compound; symmetry; theory; density of states at the Fermi level with spin-orbit coupling [per eV per atom]
ThScAl; P4mm, No. 99; ML-r2SCAN; 0.78
Sr3Mg16Ga6Pd4Au8; Pmm2, No. 25; ML-r2SCAN; 0.333